Estimates, from a fitted model

For each compound: ML-estimated enthalpy of formation ΔH_f [eV/atom]; ML-estimated thermal conductivity [W/(m K)]
FeSi3 is -0.24 10.3
FeO8Rb8S (P2_1/c) is -1.80 0.83
Ga1.95Sc0.05O3 is -2.30 9.1
N3Y4 is -1.66 23.2
FeH4NO8Se2 is -0.94 1.68
Rb3Pr3FeF14 is -3.66 1.18
Ga7S10 is -1.07 2.88
FO is -0.08 2.27
NdO2PSi is -2.65 3.51
O3SrW is -2.58 46.1
AsSb7Zn9 is -0.11 2.31
PbV6 (R-3) is -0.02 4.47
NaTmSe2O8 is -1.75 2.45
Au2Li is -0.37 74
CdO4Te is -1.27 6.2
Mg4O9P2 is -3.05 5.2